ML-DFT-r2SCAN gives Cd1 Mo3 Se4 [#2] a Young's modulus of 62 GPa.